Rough figures, taken from calculations and perturbed at random

{"formula": "o-HfO2", "sg": "Pca2_1, #29", "case": "Y_Hf-C_O pair", "xc": "approximate HSE06", "pair binding energy (C_O′′ + Y_Hf′ → (C_O–Y_Hf)′′′, energy cost of separating the pair) [eV]": -0.85}